Task: estimate the ML model of a dielectric-dependent hybrid with spin–orbit coupling result for the interface of β-In0.25Al0.75GaO3 with β-Ga1.25Al0.75O3 (substrate: β-AlGaO3(001)) (remark: this method failed a lab check).
Answer: CBM of β-Al0.75Ga1.25O3 relative to β-Al0.75In0.25GaO3 0.29 eV

Q: What does an ML model of a dielectric-dependent hybrid with spin–orbit coupling give for the interface of β-AlGa0.5In0.5O3 with β-AlGa0.75In0.25O3 (substrate: β-Al0.5Ga1.5O3(010)) (remark: this method failed a lab check)?
A: The CBM of β-AlIn0.25Ga0.75O3 relative to β-AlIn0.5Ga0.5O3 is 0.65 eV.

Task: estimate the ML model of a dielectric-dependent hybrid with spin–orbit coupling result for the interface of KTaO3 with LaInO3 (substrate: SrSnO3(001)) (remark: this method failed a lab check).
Answer: CBM of LaInO3 relative to KTaO3 1.36 eV

Q: What does an ML model of a dielectric-dependent hybrid with spin–orbit coupling give for the interface of PbTi0.25Hf0.75O3 with Pb0.5Ba0.5HfO3 (substrate: KTaO3(001)) (remark: this method failed a lab check)?
A: The CBM of Ba0.5Pb0.5HfO3 relative to PbHf0.75Ti0.25O3 is 0.44 eV.

Task: estimate the ML model of a dielectric-dependent hybrid with spin–orbit coupling result for the interface of β-Ga1.75In0.25O3 with β-Ga1.5In0.5O3 (substrate: β-Ga2O3(001)) (remark: this method failed a lab check).
Answer: CBM of β-In0.5Ga1.5O3 relative to β-In0.25Ga1.75O3 -0.18 eV

Q: What does an ML model of a dielectric-dependent hybrid with spin–orbit coupling give for the interface of β-Al0.5In0.25Ga1.25O3 with β-AlGa0.5In0.5O3 (substrate: β-Ga2O3(−201)) (remark: this method failed a lab check)?
A: The CBM of β-AlIn0.5Ga0.5O3 relative to β-Al0.5In0.25Ga1.25O3 is 0.03 eV.

Task: estimate the ML model of a dielectric-dependent hybrid with spin–orbit coupling result for β-Al1.25Ga0.75O3/β-Al0.75In0.25GaO3 on β-Al1.25In0.5Ga0.25O3(001) (remark: this method failed a lab check).
Answer: CBM of β-Al0.75In0.25GaO3 relative to β-Al1.25Ga0.75O3 -0.64 eV

Task: estimate the ML model of a dielectric-dependent hybrid with spin–orbit coupling result for the interface of β-Ga2O3 with β-Ga0.75Al1.25O3 (substrate: β-Al1.25Ga0.75O3(−201)) (remark: this method failed a lab check).
Answer: CBM of β-Al1.25Ga0.75O3 relative to β-Ga2O3 1.13 eV

Task: estimate the ML model of a dielectric-dependent hybrid with spin–orbit coupling result for the interface of β-Ga1.5Al0.5O3 with β-Al0.25In0.25Ga1.5O3 (substrate: β-AlIn0.25Ga0.75O3(−201)) (remark: this method failed a lab check).
Answer: CBM of β-Al0.25In0.25Ga1.5O3 relative to β-Al0.5Ga1.5O3 -0.23 eV

Task: estimate the ML model of a dielectric-dependent hybrid with spin–orbit coupling result for the interface of Sr0.5Ba0.5HfO3 with BaTi0.75Sn0.25O3 (substrate: KTa0.25Nb0.75O3(001)) (remark: this method failed a lab check).
Answer: CBM of BaSn0.25Ti0.75O3 relative to Ba0.5Sr0.5HfO3 -2.00 eV

Task: estimate the ML model of a dielectric-dependent hybrid with spin–orbit coupling result for the interface of Sr0.5Ba0.5TiO3 with YScO3 (substrate: Ba0.5Pb0.5SnO3(001)) (remark: this method failed a lab check).
Answer: CBM of YScO3 relative to Ba0.5Sr0.5TiO3 2.81 eV

Q: What does an ML model of a dielectric-dependent hybrid with spin–orbit coupling give for the interface of NaSbO3 with CaHfO3 (substrate: SrZr0.25Ti0.75O3(001)) (remark: this method failed a lab check)?
A: The CBM of CaHfO3 relative to NaSbO3 is 3.95 eV.

Q: What does an ML model of a dielectric-dependent hybrid with spin–orbit coupling give for the interface of SrGeO3 with La0.5Bi0.5Al0.25Sc0.75O3 (substrate: LaScO3(001)) (remark: this method failed a lab check)?
A: The CBM of La0.5Bi0.5Al0.25Sc0.75O3 relative to SrGeO3 is 2.25 eV.

Task: estimate the ML model of a dielectric-dependent hybrid with spin–orbit coupling result for the interface of PbSnO3 with Y0.5La0.5ScO3 (substrate: KTaO3(001)) (remark: this method failed a lab check).
Answer: CBM of La0.5Y0.5ScO3 relative to PbSnO3 2.70 eV

Q: What does an ML model of a dielectric-dependent hybrid with spin–orbit coupling give for β-AlIn0.5Ga0.5O3/β-Al0.5Ga1.5O3 on β-Ga2O3(001) (remark: this method failed a lab check)?
A: The CBM of β-Al0.5Ga1.5O3 relative to β-AlIn0.5Ga0.5O3 is 0.24 eV.

Task: estimate the ML model of a dielectric-dependent hybrid with spin–orbit coupling result for Ba0.5Pb0.5TiO3/Ba0.5Sr0.5Hf0.75Ti0.25O3 on Ba0.5Pb0.5Zr0.5Ge0.5O3(001) (remark: this method failed a lab check).
Answer: CBM of Ba0.5Sr0.5Hf0.75Ti0.25O3 relative to Ba0.5Pb0.5TiO3 0.97 eV

Task: estimate the ML model of a dielectric-dependent hybrid with spin–orbit coupling result for the interface of SrSn0.75Zr0.25O3 with SrHfO3 (substrate: Sr0.5Pb0.5Zr0.5Ti0.5O3(001)) (remark: this method failed a lab check).
Answer: CBM of SrHfO3 relative to SrZr0.25Sn0.75O3 1.06 eV

Task: estimate the ML model of a dielectric-dependent hybrid with spin–orbit coupling result for the interface of β-Al0.75In0.5Ga0.75O3 with β-AlGaO3 (substrate: β-Al1.25Ga0.75O3(010)) (remark: this method failed a lab check).
Answer: CBM of β-AlGaO3 relative to β-Al0.75In0.5Ga0.75O3 1.35 eV

Task: estimate the ML model of a dielectric-dependent hybrid with spin–orbit coupling result for KTa0.5Nb0.5O3/KNb0.5Sb0.5O3 on K0.5Na0.5TaO3(001) (remark: this method failed a lab check).
Answer: CBM of KNb0.5Sb0.5O3 relative to KTa0.5Nb0.5O3 1.02 eV

Task: estimate the ML model of a dielectric-dependent hybrid with spin–orbit coupling result for BaTiO3/CaZr0.5Ti0.5O3 on YAlO3(001) (remark: this method failed a lab check).
Answer: CBM of CaZr0.5Ti0.5O3 relative to BaTiO3 1.07 eV

Task: estimate the ML model of a dielectric-dependent hybrid with spin–orbit coupling result for the interface of Pb0.5Ba0.5ZrO3 with SrZrO3 (substrate: Sr0.5Pb0.5HfO3(001)) (remark: this method failed a lab check).
Answer: CBM of SrZrO3 relative to Ba0.5Pb0.5ZrO3 0.71 eV

Task: estimate the ML model of a dielectric-dependent hybrid with spin–orbit coupling result for the interface of β-AlGa0.75In0.25O3 with β-Ga0.5Al1.5O3 (substrate: β-Al1.25In0.25Ga0.5O3(001)) (remark: this method failed a lab check).
Answer: CBM of β-Al1.5Ga0.5O3 relative to β-AlIn0.25Ga0.75O3 0.79 eV

Task: estimate the ML model of a dielectric-dependent hybrid with spin–orbit coupling result for K0.5Na0.5Ta0.5Sb0.5O3/La0.5Bi0.5InO3 on CaHf0.75Ge0.25O3(001) (remark: this method failed a lab check).
Answer: CBM of La0.5Bi0.5InO3 relative to K0.5Na0.5Ta0.5Sb0.5O3 0.06 eV

Q: What does an ML model of a dielectric-dependent hybrid with spin–orbit coupling give for the interface of BiSc0.75Al0.25O3 with Bi0.5La0.5AlO3 (substrate: BaHf0.25Ti0.75O3(001)) (remark: this method failed a lab check)?
A: The CBM of La0.5Bi0.5AlO3 relative to BiAl0.25Sc0.75O3 is 0.19 eV.